Estimates, from a fitted model

For each compound: ML-estimated thermal conductivity [W/(m K)]; ML-estimated Debye θ [K]
ZnCoCuRh4S9 is 3.56 320
GdAg4As3Se8 is 0.404 190
Hf2Sc2O7 is 2.21 550
Gd4Cr2Ag is 2.09 180
Na2PdAs2 is 1.41 220
Li2ZrSeO6 is 3.56 580
TeMo3S7I6 is 1.02 150
KTlI2 is 0.461 110
Cs3Na2AsS4 is 0.51 170
Ca3Zn2Mo6O17 is 3.69 490
orthorhombic La3GaO6 (No. 36) is 2.70 380
Zr3BeHg2Te9 is 0.68 160
TmPtSi is 17.0 280
Gd5Fe3AgSb3O20 is 2.50 440
Cu2SW2O9 is 1.49 280
Cd0.28Pd0.72Br2 is 1.33 140
Ca4GaB3O10 is 2.37 510
La3FeO6 is 3.03 390
SbN is 12.1 300
Mg4GeP4 is 3.32 420
YAgS2 is 1.17 240
Zr0.77Sc0.23O1.9091 is 2.69 580
MnRu10N6 is 14.2 400
LaCd3Sb3 is 1.47 190